Within an ML model of the study of adsorption in HSE06 (starting from r²SCAN's structures), a (0001)-oriented surface of Ag₆CoF₁₂ (space group No. 148) is found to have an adsorption energy of CO by HSE06 of -0.5 eV.